Estimates for ideal, clean interfaces

At the estimated r2SCAN+rVV10 level, YSi(111) grown on Cr3C2(100) shows a work of separation of 3.22 J/m².
According to estimated r2SCAN+rVV10, P63/mmc Sr(10-10) on Pmc21 AlInN2(010) [wurtzite (10-10)] (remark: this method failed a lab check: work of separation) has a work of separation of 2.16 J/m².
According to estimated r2SCAN+rVV10, P63/mmc TiSe(10-10) on P63/mmc Tc(0001) has a work of separation of 2.67 J/m².
At the estimated r2SCAN+rVV10 level, a film of Co(0001) on TiSi(001) (remark: this method has passed no lab check, and failed one on pairs that react) shows a work of separation of 3.5 J/m².